Values estimated by a neural network for materials that may not exist (not calculations):

Crystal & Symmetry & Method & Largest principal plasma frequency [eV] \\
\hline
Zn$_{3}$Ni$_{3}$Ag$_{2}$PdRh$_{3}$ & P6$_{3}$/mmc & ML-DFT (r2SCAN) & 4.47 \\
Ca$_{3}$Cd$_{9}$Sn$_{2}$ & Immm & ML-DFT (r2SCAN) & 4.76 \\
TaY$_{2}$RaN$_{4}$ & P2/m & ML-DFT (r2SCAN) & 4.19 \\
Ni$_{3}$Cu$_{7}$ & C2/m & ML-DFT (r2SCAN) & 5.67 \\
CaY$_{2}$Co$_{3}$NiGe$_{2}$ & P3m1 & ML-DFT (r2SCAN) & 3.73 \\
HfPdGe & Pnma & ML-DFT (r2SCAN) & 1.08 \\
SbAsPt4 & Pnma & ML-DFT (r2SCAN) & 3.86 \\
Ba$_{3}$Pd$_{4}$ & C2/m & ML-DFT (r2SCAN) & 2.38 \\
Ta$_{4}$CuW$_{5}$ & P4/mmm & ML-DFT (r2SCAN) & 6.14 \\
BaAgAu$_{3}$ & P6$_{3}$/mmc & ML-DFT (r2SCAN) & 4.10 \\
Ca$_{4}$PtMg$_{3}$ & Pmm2 & ML-DFT (r2SCAN) & 4.64 \\
SrCo$_{2}$CuSi$_{2}$ & P$\bar{3}$m1 & ML-DFT (r2SCAN) & 4.85 \\
SnAg$_{12}$Y$_{6}$ & R$\bar{3}$ & ML-DFT (r2SCAN) & 2.76 \\
TeRu$_{3}$Si$_{7}$ & R$\bar{3}$c & ML-DFT (r2SCAN) & 1.83 \\
Ba$_{2}$SiBi$_{4}$ & I4/mmm & ML-r2SCAN+rVV10 & 6.32 \\
CdPtSbO6 & P-31c & ML-DFT (r2SCAN) & 1.47 \\
AuSbSe & Cm & ML-r2SCAN+rVV10 & 4.59 \\
Ba$_{9}$In$_{3}$Al$_{2}$ & P$\bar{3}$m1 & ML-DFT (r2SCAN) & 1.58 \\
KSrLu$_{4}$Sc$_{3}$Se$_{10}$ & R$\bar{3}$m & ML-r2SCAN+rVV10 & 3.56 \\
La$_{2}$Ca$_{4}$Sc$_{3}$In & P$\bar{4}$m2 & ML-DFT (r2SCAN) & 1.95 \\
NbNiRhIr & Pmmm & ML-DFT (r2SCAN) & 4.56 \\
MgRhAl11 & C2/m & ML-DFT (r2SCAN) & 6.91 \\
CrFeSi & Cmmm & ML-DFT (r2SCAN) & 2.67 \\
TiMn$_{2}$C$_{2}$ & R$\bar{3}$m & ML-DFT (r2SCAN) & 3.76 \\
Fe₂NiPtN & P4/mmm & ML-DFT (r2SCAN) & 3.97 \\
Sr$_{3}$RhGa$_{2}$ & Pnma & ML-DFT (r2SCAN) & 2.79 \\
BaRhIn$_{6}$ & P4/mmm & ML-DFT (r2SCAN) & 5.14 \\
Zr$_{6}$RhTe$_{2}$ & P$\bar{6}$2m & ML-DFT (r2SCAN) & 5.19 \\
Sr$_{2}$Pd$_{2}$Zn$_{3}$ & C2/m & ML-DFT (r2SCAN) & 5.02 \\
Nb$_{4}$V$_{2}$Ge$_{5}$ & Ibam & ML-DFT (r2SCAN) & 2.62 \\
HfAuIn & Pmc2$_{1}$ & ML-DFT (r2SCAN) & 2.82 \\
LaY2Ir & Cmcm & ML-DFT (r2SCAN) & 2.79 \\